Estimated by a model fitted to DFT

compound	method	remark	result
tetragonal Zr2Ni(110)/cubic LaB6(111) junction	surrogate r2SCAN+rVV10	-	work of interfacial separation 3 J m⁻²
tetragonal MnF2(101)/trigonal BaSb2O6(11-20) junction	surrogate r2SCAN+rVV10	-	work of interfacial separation 1 J m⁻²
cubic Ir(110)/cubic HfC(100) junction	surrogate r2SCAN+rVV10	-	work of interfacial separation 3.7 J m⁻²
Ag(001)/X1 oxyorthosilicate-structured La2SiO5(−101) interface	surrogate r2SCAN+rVV10	this method failed a lab check: a work of adhesion's change between two substrates	work of separation (WoS) 0.7 J m⁻²
CuAu(101) on CdF2(110) (fluorite structure)	surrogate r2SCAN+rVV10	this method failed a lab check: a work of adhesion's change between two substrates	work of separation (WoS) 0.9 J m⁻²
L12 NbRh3(100)/cubic LaCd(100) junction	surrogate r2SCAN+rVV10	-	work of interfacial separation 4.1 J m⁻²
cubic Fe(110)/orthorhombic TiGe2(010) junction	surrogate r2SCAN+rVV10	-	work of interfacial separation 3.3 J m⁻²
rhombohedral RbIO3(11-20)/γ-Sr2GeSe4(100) junction	surrogate r2SCAN+rVV10	-	work of interfacial separation 0.6 J m⁻²